Estimates, from a fitted model

Columns: ML-estimated E_g [eV]; ML-estimated volume per atom [Å³]; ML-estimated total thermal conductivity [W/(m K)]; ML-estimated bulk modulus [GPa]; ML-estimated high-frequency dielectric constant
Rb₄SiTe₄ = 2.26 42.1 0.57 13 4.3
La₀.₃Ho₂.₇NbO₇ = 3.85 13.31 0.91 140 4.3
BaBi₂Te₀.₀₈S₃.₉₂ = 1.22 27.6 0.57 33 10
cubic NdLiCs₂Cl₆ [Fm3̄m] = 7.03 29.7 0.64 22 2.9
Ba2Ni0.23Mn0.77Ag1.86S2O2 = 1.44 19.10 1.14 65 6.1
Sr₀.₃Pb₀.₇Se = 1.11 29.2 0.89 48 13
Fe0.98Ge0.02SbS = 0.23 16.68 6.9 110 22
Mo2OBr2 [Cmcm] = 1.82 22.6 2.85 27 5.6